Machine-learning estimates, not calculations

According to surrogate HSE06, the 1NN complex of substitutional Ta on the Hf site with the Sb-on-Hf substitution in HfZrO4 [Pc] (an ordered alloy) has a binding energy with the Fermi level at the host's own trapped hole's level of 0 eV.
At the surrogate HSE06 level, a complex of Si at a Zn site and a Sn atom occupying a Zn site in zinc-blende ZnS shows a Fermi-level-dependent binding energy at the conduction band's bottom of 0.64 eV.